Machine-learning estimates, not calculations

We ran surrogate HSE06 on W_Ga–Al_Ga in monoclinic gallium sesquioxide (remark: shallow levels aren't counted) and found that its transition level above valence band (+1/0) is 3.54 eV.
When interstitial O next to interstitial vanadium (V, which isn't a vacancy) in monoclinic HfO2 in P21/c is calculated with ML-estimated HSE06 (remark: shallow levels aren't counted), the transition level above valence band (+3/+1) is 1.52 eV.
We ran surrogate HSE06 on As on O's site next to interstitial Ni in θ-Al2O3 in C2/m (remark: shallow levels aren't counted) and found that its transition level above valence band (+2/+1) is 1.89 eV.
When P_O–Mg_Zr in monoclinic zirconium(IV) oxide in P2₁/c is calculated with surrogate HSE06 (remark: shallow levels aren't counted), the transition level above valence band (+7/+5) is 0.64 eV.